Machine-learning estimates for possibly hypothetical materials (not simulated directly)

With ML-r²SCAN+rVV10, we obtain for Mn3Te2S (P-3m1) a bulk elastic modulus of 61 GPa.